Surrogate-model predictions

According to ML-estimated HSE06, the (Te_O + Fe_Si) complex in alpha-quartz SiO2 has a binding energy (Fe_Si^{•} + Te_O^{••} ⇌ (Fe_Si-Te_O)^{•••}, positive if bound) of 2.38 eV.